Neural-network predictions (not calculations).

At the ML-r²SCAN+rVV10 level, Fm-3m NaBr(100) on Fm-3m Ba2MgWO6(100) shows a shortest distance across of 2.46 Å.